radium tin oxide (RaSnO₆) (#41); ML-HSE06 with spin-orbit coupling where it matters, over all directions; electron band mass: 0.77 m0
C2/m Sb2AsS2(20-1) on Fm-3m NaBr(110); ML-r2SCAN+rVV10 with HSE06 band edges; band offset VBM(Sb₂AsS₂) − VBM(NaBr): 2.48 eV
V₅Si₃/CdS(0001) stack; ML-r2SCAN; interfacial energy: 0.85 J m⁻²
orthorhombic LaGaO₃(100)/trigonal CaMg₂N₂(0001); ML-r2SCAN+rVV10 (remark: this method failed a lab check); work per unit area to separate the interface into two free surfaces: 1.13 J m⁻²
K₃Er₂AsS₆(20-1) surface (#12); ML-r2SCAN; E_surf: 0.37 J m⁻²
amorphous Ti54Co46 oxide; ML-r2SCAN with HSE06's shift (remark: a learned potential made the glass; this method failed a lab check); estimated Tauc band gap: 3.85 eV
tetragonal CdZnTe₂(100) [zincblende (110)]/tetragonal NiF₂(100); ML-r2SCAN+rVV10 (remark: this method failed a lab check); work per unit area to separate the interface into two free surfaces: 0.55 J m⁻²
cubic RuAl(111)/rhombohedral Al₂O₃(0001); ML-r2SCAN+rVV10 (remark: this method failed a lab check); work per unit area to separate the interface into two free surfaces: 1.94 J m⁻²
Li-Cu-Ga compound Li₃Cu₂Ga₄ (#164); ML-r2SCAN, quasi-harmonic to first order; direction-averaged linear expansion coefficient α_L(300 K) computed with the r2SCAN functional: 25.2 ×10⁻⁶ K⁻¹
Ta₂B/β-Ga₂O₃(-201) stack; ML-r2SCAN with HSE06 band edges (remark: this method failed a lab check); electron injection barrier: -0.18 eV
P42/mnm TiO2(100) on Fd-3m MgAl2O4(111); ML-r2SCAN+rVV10 with HSE06 band edges; band offset VBM(TiO₂) − VBM(MgAl₂O₄): -0.61 eV
Pd-Pt-Au compound Pd₆PtAu (#12), (11-2) slab; ML-LDA; E_surf: 1.80 J m⁻²
hafnium oxide (Hf₄O) (#148), (10-11) slab; ML-r2SCAN; E_surf: 2.13 J m⁻²
sodium triniobate(10-1) surface (#14); ML-r2SCAN; E_surf: 0.91 J m⁻²
copper bismuth tantalum oxide (Cu₂BiTaO₆) (#36); ML-r2SCAN; valence-band hole effective mass: 5.6 m0
Sc₃Ge₃Al (#63); ML-r2SCAN; electron-phonon resistivity at 300 K: 47 μΩ cm
C₆H₄Cl₂MnN₂ (#119); ML-r2SCAN+rVV10; modulus of rigidity (G): 8.1 GPa
Ag2ZnGeTe4 (I-4), Bi on Ge's site; ML-r2SCAN with HSE06 band edges (remark: further charges may be stable); (0/-1) charge transition level above the VBM: 0.56 eV
nickel aluminum germanide (Ni₄AlGe₃) (#146), (01-12) slab; ML-PBEsol; E_surf: 1.24 J m⁻²
strontium hafnium nitride (Sr₃HfN) (#127), (201) slab; ML-r2SCAN; E_surf: 0.50 J m⁻²
Sn₆GeO₈ (#186), V_O[0], O-rich; ML-r2SCAN; formation energy E_f: 3.37 eV
amorphous 39.1Y₂O₃-34.8Al₂O₃-26.1HfO₂ (mol%); ML-r2SCAN+rVV10 (remark: a learned potential made the glass); dens.: 5.24 g/cc
palladium zirconium sulfide (PdZr₂S₄) (#12), (310) slab; ML-r2SCAN+rVV10; E_vac − E_F: 4.92 eV
strontium zinc mercury selenide (Sr₅Zn₉Hg₆Se₂₀) (#71), Li_Zn; an ML model of the study of a defect (r2SCAN, against HSE06's band edges) (remark: further charges may be stable); defect formation energy E_f (E_F at midgap, most favorable chemical potentials): 0.09 eV